A fitted model's guesses for known or invented materials (not first-principles results)

Ga$_4$Sr$_4$Ba$_5$O$_{15}$ (P$\bar{1}$); ML-DFT (r2SCAN); m$_e$* 0.42 m_e
Ba2IrNbO6 (Pnma); ML-r2SCAN+U; m$_e$* 0.80 m_e
V$_2$NaRbO$_6$ (C2/c); ML-DFT (r2SCAN); m$_e$* 7.8 m_e
Cu$_3$Er$_2$TlSe$_5$ (Cmcm); ML-DFT (r2SCAN); m$_e$* 0.58 m_e